* orthorhombic Hg₂SSe₄Zn₃ in Cmme: ML-r²SCAN+rVV10 valence-band density-of-states effective mass 1.29 m_0